Estimates, from a fitted model

# ML-estimated energy gap [eV]; ML-estimated Debye temperature [kelvin]
Cd₄As₂Cl₃: 1.91, 180
Ni₀.₉Pd₀.₁I₂: 1.86, 130
Ni₂Mn₃O₈: 1.50, 560
ordered NdCl₀.₂₅I₀.₇₅O: 4.55, 220
HfZr2O6: 5.15, 540
Ba₀.₂KPS₄Sr₀.₈: 3.85, 230
Eu₀.₉₆Ni₀.₀₄Ga₂Se₄: 2.13, 210
SnInCsS₄: 2.77, 170
Nb₂GeTe₄: 0.23, 210
NdNaO₂: 5.09, 400
Pb₀.₈₆Fe₀.₁₄O: 1.84, 180
ErPrO₃: 5.28, 400
CdGa₂Te₃.₈₄Se₀.₁₆: 1.67, 190
KTbSiS₄: 3.54, 240
Mg₂CeTe₂SbO₃: 1.33, 250
YAgHfS4: 1.90, 240
Y₂Se₃: 2.22, 250
TlGa₀.₀₈In₀.₉₂Se₂: 1.45, 150
ordered Ga₀.₂₅Al₀.₇₅P: 2.45, 500
CaSiO₁.₈S₁.₂: 5.18, 410
Zn₂V₂Sr₅Te₂O₁₈: 3.17, 400
CeSc₃S₆: 1.33, 370
Ba4S3Se: 3.54, 230
In₀.₅Sc₀.₅CuPO₅ (Pnma): 2.95, 500
Co₂Li₂Se₃O₁₂: 3.60, 380
F₀.₁₂As₁.₈₈S₅: 2.41, 200
Ba₅SrO₆: 4.10, 300
Cs₂SeI₃O₁₂: 3.85, 180
Pb0.2Sn0.8I4: 1.94, 100
Ga₄Mn₇S₁₃: 2.45, 290
Ir₂BaSiSe₆ (R3): 1.39, 200
Eu0.97Ba0.03Ga2Te4: 1.20, 170